| compound | functional | remark | ideal work of separation [J/m^2] |
|---|---|---|---|
| Re(0001)/BiOCl(001) stack | ML-r2SCAN+rVV10 | this method failed a lab check | 0.6 |